Within ML-r2SCAN+rVV10, BiInSe3 (P21/m, no. 11) (temperature: 300) is found to have a mean lattice thermal conductivity with one isotope of each element at 300 K by the Boltzmann equation in r2SCAN of 1.09 W/(m K).
Within ML-HSE06 hybrid DFT, GdFe2O4Br (P4/mmm, no. 123) is found to have an electronic permittivity of 4.97.
Within ML-r2SCAN meta-GGA, the interface between Sr3Sb and ZrO2, interfacial oxygen 7 nm⁻² (remark: a learned potential made the glass) is found to have a unrelaxed work of separation of 3.30 J/m².
Within ML-r2SCAN meta-GGA, Li3InBi2S6 (C2/m) is found to have an estimated band gap of 1.76 eV.
Within ML-r2SCAN+rVV10 with HSE06 band edges, Pm-3m CoAl(110) on Fm-3m SrO(100) (remark: this method failed a lab check) is found to have an electron barrier of 2.42 eV.
Si0.75Ge0.125Sn0.125/Ge0.4375Si0.5625, (001) orientation, at the in-plane lattice constant of Si0.75Ge0.25 was studied in ML-HSE06 + SOC (remark: this method failed a lab check), where its hole barrier from the first layer into the second equals 0.15 eV.
Within ML-r2SCAN+rVV10, CaS2 (I41/amd, no. 141) is found to have a hole mass of 0.77 m_e.
Within ML-HSE06 + SOC, In0.5625Ga0.4375As0.875P0.125/AlSb0.5625As0.4375, (001) orientation, at the in-plane lattice constant of GaSb (remark: this method failed a lab check) is found to have a hole barrier from the first layer into the second of 0.10 eV.
MgGa4O7 (C2/c, no. 15) was studied in ML-r2SCAN meta-GGA, where its mean lattice thermal conductivity with one isotope of each element at 300 K by the Boltzmann equation in r2SCAN equals 6.6 W/(m K).
Within ML-r2SCAN meta-GGA, Cu2SiS3 (P21/c) is found to have a hole mass of 1.64 m_e.
BaMgZnF6 (P-31c, no. 163) was studied in ML-r2SCAN meta-GGA, where its estimated band gap equals 6.15 eV.
A (10-11)-oriented surface of ZrB2 (P6/mmm, no. 191) was studied in ML-DFT-LDA, where its surface energy equals 3.27 J/m².